Estimates from a network trained on simulations for known or invented materials (not first-principles results)

Al5 La4 Sr1 (space group No. 123) was studied in ML-r²SCAN, where its Debye velocity equals 2.72 km/s.

Within ML-r²SCAN, Zr3Ti3MnSnRu2 (space group Pmmm) is found to have a bulk modulus −V(∂P/∂V) of 136 GPa.

Within ML-r2SCAN+U, Fe3 H6 O14 P1 Se1 Ti1 (space group No. 160) is found to have a Js of 0.010 T.

Ba1 Fe3 O4 (space group No. 10) was studied in ML-HSE06, where its largest local moment equals 3.48 μ_B.

RhV6Ga2 (space group C2/m) was studied in ML-r²SCAN, where its rms band velocity at the Fermi level equals 1.90 ×10⁵ m/s.

Within ML-r2SCAN+U+rVV10 shifted to the HSE06 gap, Br2 Eu1 F2 K2 (space group No. 65) is found to have an Abbe's number of 28.6.

RbSn3 (space group P63/mmc) was studied in ML-r²SCAN, where its atomisation energy per atom including spin-orbit effects equals 2.55 eV per atom.

Within ML-r2SCAN+rVV10 shifted to the HSE06 gap, Hg1 K2 Rb2 Sb2 (space group No. 166) is found to have a Δn (long-wavelength limit) of 0.75.

Within ML-r²SCAN, Co5Al8 (space group I-43m) is found to have a free-carrier plasma energy without interband screening of 2.24 eV.

Hf2 Mg1 Mn1 O6 (space group No. 107) was studied in ML-r2SCAN+U, where its highest LO phonon frequency at Γ equals 726 1/cm.

Within ML-r2SCAN+rVV10, C₁₀H₁₆Hg₃N₁₀Zn (space group No. 4) is found to have a hole density-of-states effective mass of 4.7 m₀.

Within ML-r2SCAN+rVV10, Pd2 Pt1 Se6 (space group No. 12) is found to have a D(EF) of 0.128 per eV per atom.